Estimated by a model fitted to DFT

[ML-predicted HSE06] β-Ga2O3 in C2/m, germanium replacing gallium next to niobium replacing gallium: pairing energy (neutral pair from neutral constituents, energy released on pairing) = 0.03 eV
[ML-HSE06] Si, copper interstitial next to the hydrogen interstitial: pairing energy ((Cu(i)–H(i))^2+ from Cu(i)^+ + H(i)^+, energy released on pairing) = -0.21 eV
[estimated HSE06] monoclinic HfO2 in P2_1/c, silver replacing hafnium next to lanthanum replacing hafnium (remark: shallow levels aren't counted): (4-/3-) thermodynamic transition level above the valence band edge = 2.39 eV
[ML-estimated HSE06] GaN (gallium nitride), titanium replacing gallium next to the lithium interstitial (remark: shallow levels aren't counted): (+/2+) thermodynamic transition level below the conduction band edge = 0.88 eV